Q: What does ML-r²SCAN with hybrid band edges give for a-Ge0.9Tm0.1O1.95 in contact with GaN (remark: a learned potential made the glass; this method failed a lab check; 4f levels left out)?
A: The CBM of Ge0.9Tm0.1O1.95 relative to GaN is 0.99 eV.

Task: estimate the ML-r²SCAN with hybrid band edges result for a-Si0.6Ga0.4O1.8 in contact with monolayer WSe2 (remark: a learned potential made the glass; this method failed a lab check).
Answer: CBM of Si0.6Ga0.4O1.8 relative to WSe2 0.69 eV

Task: estimate the ML-r²SCAN with hybrid band edges result for a-Ga0.6Ca0.4O1.11N0.12 in contact with GaSb (remark: a learned potential made the glass; this method failed a lab check).
Answer: CBM of Ga0.6Ca0.4O1.11N0.12 relative to GaSb 0.91 eV

Q: What does ML-r²SCAN with hybrid band edges give for amorphous Si0.9Ge0.1O2 on SiGe3 (remark: a learned potential made the glass; this method failed a lab check)?
A: The CBM of Si0.9Ge0.1O2 relative to SiGe3 is 3.51 eV.

Task: estimate the ML-r²SCAN with hybrid band edges result for amorphous Ti0.6Sc0.4O1.8 on GaN (remark: a learned potential made the glass; this method failed a lab check).
Answer: CBM of Ti0.6Sc0.4O1.8 relative to GaN 0.90 eV

Task: estimate the ML-r²SCAN with hybrid band edges result for amorphous Tm0.8Nb0.2O1.7 on 4H-SiC (remark: a learned potential made the glass; this method failed a lab check; 4f levels left out).
Answer: CBM of Tm0.8Nb0.2O1.7 relative to 4H-SiC -0.02 eV

Q: What does ML-r²SCAN with hybrid band edges give for amorphous Sc0.6Zr0.4O1.7 on InAs (remark: a learned potential made the glass; this method failed a lab check)?
A: The CBM of Sc0.6Zr0.4O1.7 relative to InAs is 3.17 eV.

Task: estimate the ML-r²SCAN with hybrid band edges result for a-SiO0.8N0.8 in contact with Si3Ge (remark: a learned potential made the glass; this method failed a lab check).
Answer: CBM of Si1O0.8N0.8 relative to Si3Ge 2.61 eV

Q: What does ML-r²SCAN with hybrid band edges, after melting in r²SCAN give for a-Ho0.5Sr0.5O1.07N0.12 in contact with Si (remark: this method failed a lab check; 4f levels left out)?
A: The CBM of Ho0.5Sr0.5O1.07N0.12 relative to Si is 1.04 eV.

Q: What does ML-r²SCAN with hybrid band edges give for a-Hf0.6P0.4O1.6N0.4 in contact with GaN (remark: a learned potential made the glass; this method failed a lab check)?
A: The CBM of Hf0.6P0.4O1.6N0.4 relative to GaN is 2.50 eV.

Q: What does ML-r²SCAN with hybrid band edges give for a-Sr0.6Al0.4O1.2 in contact with 4H-SiC (remark: a learned potential made the glass; this method failed a lab check)?
A: The CBM of Sr0.6Al0.4O1.2 relative to 4H-SiC is 0.38 eV.

Task: estimate the ML-r²SCAN with hybrid band edges result for a-Zr0.8Ge0.2O2 in contact with GaN (remark: a learned potential made the glass; this method failed a lab check).
Answer: CBM of Zr0.8Ge0.2O2 relative to GaN 1.51 eV

Task: estimate the ML-r²SCAN with hybrid band edges result for a-Al0.5Ca0.5O0.76N0.33 in contact with SiGe3 (remark: a learned potential made the glass; this method failed a lab check).
Answer: CBM of Al0.5Ca0.5O0.76N0.33 relative to SiGe3 1.71 eV

Q: What does ML-r²SCAN with hybrid band edges give for a-Hf0.7Al0.3O1.85 in contact with 4H-SiC (remark: a learned potential made the glass; this method failed a lab check)?
A: The CBM of Hf0.7Al0.3O1.85 relative to 4H-SiC is 1.02 eV.

Q: What does ML-r²SCAN with hybrid band edges give for a-Hf0.9B0.1O1.95 in contact with monolayer MoSe2 (remark: a learned potential made the glass; this method failed a lab check)?
A: The CBM of Hf0.9B0.1O1.95 relative to MoSe2 is 1.91 eV.

Task: estimate the ML-r²SCAN with hybrid band edges result for a-Si0.5B0.5O1.5N0.17 in contact with GaN (remark: a learned potential made the glass; this method failed a lab check).
Answer: CBM of Si0.5B0.5O1.5N0.17 relative to GaN 4.25 eV

Task: estimate the ML-r²SCAN with hybrid band edges result for a-Si0.9Ca0.1O1.9 in contact with Si (remark: a learned potential made the glass; this method failed a lab check).
Answer: CBM of Si0.9Ca0.1O1.9 relative to Si 2.79 eV

Task: estimate the ML-r²SCAN with hybrid band edges result for a-Sn0.8Sc0.2O1.9 in contact with GaN (remark: a learned potential made the glass; this method failed a lab check).
Answer: CBM of Sn0.8Sc0.2O1.9 relative to GaN -0.77 eV

Q: What does ML-r²SCAN with hybrid band edges give for a-Si0.8Hf0.2O1.22N0.52 in contact with InP (remark: a learned potential made the glass; this method failed a lab check)?
A: The CBM of Si0.8Hf0.2O1.22N0.52 relative to InP is 3.43 eV.

Q: What does ML-r²SCAN with hybrid band edges give for amorphous La0.8Y0.2O1.29N0.14 on InGaAs2 (remark: a learned potential made the glass; this method failed a lab check)?
A: The CBM of La0.8Y0.2O1.29N0.14 relative to InGaAs2 is 2.26 eV.

Task: estimate the ML-r²SCAN with hybrid band edges result for a-Al0.6Ti0.4O1.7 in contact with 4H-SiC (remark: a learned potential made the glass; this method failed a lab check).
Answer: CBM of Al0.6Ti0.4O1.7 relative to 4H-SiC 0.12 eV

Q: What does ML-r²SCAN with hybrid band edges give for a-La0.8Ga0.2O1.5 in contact with Ge (remark: a learned potential made the glass; this method failed a lab check)?
A: The CBM of La0.8Ga0.2O1.5 relative to Ge is 2.65 eV.

Q: What does ML-r²SCAN with hybrid band edges give for a-Mg0.6In0.4O1.2 in contact with GaSb (remark: a learned potential made the glass; this method failed a lab check)?
A: The CBM of Mg0.6In0.4O1.2 relative to GaSb is 0.09 eV.

Task: estimate the ML-r²SCAN with hybrid band edges, after melting in r²SCAN result for a-Y0.9Er0.1O1.5 in contact with Si (remark: this method failed a lab check; 4f levels left out).
Answer: CBM of Y0.9Er0.1O1.5 relative to Si 1.58 eV